Surrogate-model predictions

ML-estimated r2SCAN+rVV10 predicts that Pt₂Te₃(0001)/TlI(010) (remark: this method failed a lab check: work of separation) has a work of separation of 0.32 J m⁻².